Calculated results with some random noise added

Q: What does approximate DFT-HSE06 give for a vanadium-for-Si substitution neighboring a Be-for-Si substitution in 4H-silicon carbide?
A: The charge-state transition level (0/-1) referenced to the VBM is 0.06 eV.